Table 1. Selected properties of TiCeP. ML-estimated average volume per atom: 20.4 Å³/atom
Table 1. Selected properties of BaMn1.98Sn0.02Sb2. ML-estimated average volume per atom: 28.6 Å³/atom
Table 1. Selected properties of WTa. ML-estimated average volume per atom: 16.88 Å³/atom
Table 1. Selected properties of Cs3PS4. ML-estimated average volume per atom: 33.3 Å³/atom
Table 1. Selected properties of Bi6SnTbKS13. ML-estimated average volume per atom: 25.3 Å³/atom
Table 1. Selected properties of Co2Y3Si3. ML-estimated average volume per atom: 18.34 Å³/atom
Table 1. Selected properties of AgZn2AlTe4. ML-estimated average volume per atom: 28.5 Å³/atom
Table 1. Selected properties of CuY3SiSe7. ML-estimated average volume per atom: 22.9 Å³/atom
Table 1. Selected properties of NaAs5Se8 (#14). ML-estimated average volume per atom: 25.5 Å³/atom
Table 1. Selected properties of SnSc. ML-estimated average volume per atom: 23.0 Å³/atom
Table 1. Selected properties of YH3Cl3N. ML-estimated average volume per atom: 17.68 Å³/atom
Table 1. Selected properties of Tb2Rb3Br9 (#167). ML-estimated average volume per atom: 36.4 Å³/atom